These calculated values have been blurred a little, so none is exact

[approximate HSE06] diamond cubic Si (space group Fd-3m), complex of carbon replacing a silicon atom and a missing silicon atom: binding energy (positive if they attract) (Fermi level at the valence band's top) = 0.41 eV
[approximate HSE06] monoclinic HfO2, complex of an interstitial Li atom and La at a site normally held by Hf at nearest-neighbour separation: binding energy for all-neutral constituents = 4.96 eV